Estimates, from a fitted model

Columns: ML-estimated bulk modulus [gigapascals]; ML-estimated mean atomic volume [Å³]; ML-estimated Debye temperature Θ_D [K]; ML-estimated highest phonon frequency [cm^-1]; ML-estimated shear modulus [gigapascals]
Sr0.7Be0.3S2: 55, 22, 321, 655, 26.5
W3CuN: 303, 12.9, 349, 605, 127
FeCoAs: 136, 12.7, 343, 313, 59
TlC2Cl2O: 11.9, 21, 141, 1726, 5.8
ClF (chlorine monofluoride): 7.7, 20, 167, 644, 4.94
Sb3S4: 25.5, 25, 207, 331, 15.2
YFe4Ge12: 115, 15.9, 404, 295, 68
BaAg4P3 (P4/mmm): 60, 21, 223, 317, 28.2
Ca2MnSeO6 (R-3m): 102, 12.7, 454, 829, 47.1
Cr2Bi2W2O13: 100, 12.7, 340, 927, 57
Ti3Si0.16Ge0.84C2: 184, 12.2, 729, 676, 133
Si2GeMoO7: 65, 13.2, 461, 1095, 41.6
La0.92Eu0.08Ni0.94: 51, 23, 169, 187, 15.0
Na2Mg2Se3: 35.0, 25, 265, 295, 17.3
Co5Ge (P-3m1): 179, 11.5, 394, 280, 66
Ag0.7Cs0.3F: 35.2, 19.0, 159, 323, 9.5
CaAl2Ge2O8 (C2/c): 87, 13.6, 457, 951, 35.7
VBiS4 (I41/amd): 39.1, 22, 209, 466, 18.5
Ir3S: 251, 14.5, 283, 403, 93
Cs0.83Fe1.7Ge0.02Se2: 21.4, 27, 166, 306, 11.4
W2N: 382, 11.9, 405, 562, 152
Y4Se: 53, 29, 258, 188, 30.5
TmP: 99, 22, 345, 238, 66
FeCuP0.85N0.15O5: 101, 11.1, 462, 1280, 46.6
BaPH2AlO5: 56, 11.8, 402, 2169, 33.5
V0.92Ga0.08P2O7: 35.0, 12.5, 470, 1302, 36.3
Ba2BeSe3: 43.7, 28, 222, 457, 23.7
SrFePtAs2: 65, 19.9, 215, 245, 29.2
Cu3PbC2 (P63/mmc): 91, 14.1, 234, 893, 35.9
Ta0.14W0.86B: 351, 10.3, 553, 689, 219
Na2Ce(PO4)2: 63, 13.1, 421, 1101, 32.3
Zn2I0.51Br0.49N: 70, 19.2, 272, 602, 30.8